Estimates, from a fitted model

Columns: ML-estimated band gap [electron-volts]; ML-estimated static dielectric constant; ML-estimated highest optical phonon frequency [cm⁻¹]; ML-estimated characteristic Debye temperature [K]; ML-estimated atomic volume [Å³ per atom]
K0.97Rb0.03GaS3: 2.82, 8, 459, 230, 25.5
BiAlSe3: 1.11, 30, 378, 180, 26.9
La3FeO6: 3.12, 19, 646, 390, 15.41
Br8NRu5: 0.89, 9, 615, 170, 23.4
MgFe2NiSeO8: 2.07, 11, 857, 510, 11.24
GaAs0.99N0.01 (F-43m): 1.30, 13, 322, 340, 22.5
La2Ti3Co0.9Cd0.1O10 (I4/mmm): 2.37, 50, 818, 500, 11.78
Au2SnRb2S4: 2.80, 10, 369, 130, 28.3